Predictions of a model fitted to DFT for materials that may not exist (not simulated directly).

formula  symmetry  case  theory  remark  result
GaIr2Zn  P4/mmm  -  ML-r²SCAN  -  resistivity × MFP, worst axis 12.6 ×10⁻¹⁶ Ω m²
Ca8Sn8Pd7Rh  Cm, #8  -  ML-r²SCAN  -  Debye temperature 247 K
Mg2MnRu6  P42/mnm, #136  -  ML-r2SCAN+U  -  d(log moment)/d(log volume) 1.72
Hf6ZnSn2  P-62m, #189  -  ML-r²SCAN  -  minimum unscreened plasma energy over polarizations 1.91 eV
NiRuRh2  Pmmm  -  ML-r²SCAN  -  shear sound velocity 3.55 km/s
Cu3Sb2Au3O6  C2/c, #15  -  ML-r²SCAN  -  VB1–VB2 splitting 0.035 eV
(10-2) Ba2SiS8O28 surface  P21/c, #14  -  ML-r²SCAN  -  offset of occupied surface levels above the VB edge 0.545 eV
CaC2 (calcium carbide)  I4/mmm, #139  B_C  ML-r2SCAN with HSE06 band edges  further charges may be stable  trap depth E_c − E_t (0/+1) 0.05 eV